{"compound": "PbHfS3", "space_group": "Pnma", "method": "ML-r2SCAN+rVV10", "F_vib(200 K) [meV/atom]": 4.9}
{"compound": "Li4AlFe2Ge3BrO12", "space_group": "R3m", "method": "ML-r2SCAN", "F_vib(200 K) [meV/atom]": 66.1}